# Predictions of a model fitted to DFT (not calculations)

ML-HSE06 hybrid DFT run on S3 Si4 Te1 (P1̄, #2) finished: predicted band-gap energy = 0.46 eV
ML-GW (G0W0@r2SCAN) run on LaHgPO (P21/m) finished: predicted band-gap energy = 1.57 eV
ML-DD-r2SCANH run on Cu3 S6 Sc2 Y1 (R3, #146) finished: predicted band-gap energy = 2.21 eV
ML-HSE06 hybrid DFT run on Ca1 Cu3 F12 (R3̄c, #167) finished: predicted band-gap energy = 0.00 eV
ML-HSE06 hybrid DFT run on La3YCr4O16 (P21) finished: predicted band-gap energy = 2.09 eV
ML-HSE06 hybrid DFT run on Ba3Sn2O5S2 (I4/mmm) finished: predicted band-gap energy = 1.54 eV
ML-HSE06 hybrid DFT run on Be1 Cl8 Fe2 (P1, #1) finished: predicted band-gap energy = 3.36 eV
ML-HSE06 hybrid DFT run on As3 Co1 Cr2 (Pm, #6) finished: predicted band-gap energy = 0.00 eV
ML-GW (G0W0@HSE06) run on In4SnSe4 (Pa-3) finished: predicted band-gap energy = 1.93 eV
an ML model of an optimally tuned hybrid with spin-orbit coupling run on Hg4TeS3 (P-43m) finished: predicted band-gap energy = 0.26 eV
ML-HSE06 hybrid DFT run on Zr3Zn5 (Cmcm) finished: predicted band-gap energy = 0.00 eV
ML-HSE06 hybrid DFT run on As1 P1 Se5 (P2₁/m, #11) finished: predicted band-gap energy = 1.00 eV
ML-HSE06 hybrid DFT run on Cd2 F8 Na1 Sc1 (P3̄1c, #163) finished: predicted band-gap energy = 6.73 eV
ML-HSE06 hybrid DFT run on Sn3B4O9 (P21/c) finished: predicted band-gap energy = 3.64 eV
ML-HSE06 hybrid DFT run on C6 Cs1 Li4 O3 V1 (P2₁/c, #14) finished: predicted band-gap energy = 2.45 eV
ML-HSE06 hybrid DFT run on F1 K2 Rb1 Se1 (Pna2₁, #33) finished: predicted band-gap energy = 3.14 eV
ML-HSE06 hybrid DFT run on Cu4 Hf1 O4 (Fmmm, #69) finished: predicted band-gap energy = 2.21 eV
ML-HSE06 hybrid DFT run on BaMgCu3WO6 (R-3m) finished: predicted band-gap energy = 0.98 eV
ML-HSE06 hybrid DFT run on C₉H₁₃N₅O₃ (P1̄, #2) finished: predicted band-gap energy = 4.11 eV
ML-HSE06 hybrid DFT run on LiBa4NdIr2O12 (R-3m) (remark: 4f levels left out) finished: predicted band-gap energy = 1.78 eV
ML-DD-r2SCANH with spin-orbit coupling run on Ge1 Mg8 O16 Si3 (Cm, #8) finished: predicted band-gap energy = 8.29 eV
ML-HSE06 hybrid DFT run on Cd2HfO3H2 (Cmc21) finished: predicted band-gap energy = 2.92 eV
ML-HSE06 hybrid DFT run on O4 Si1 Sn2 (P4₂/mbc, #135) finished: predicted band-gap energy = 2.34 eV
ML-HSE06 hybrid DFT run on N6 Na3 U2 Y1 (I4̄m2, #119) finished: predicted band-gap energy = 2.43 eV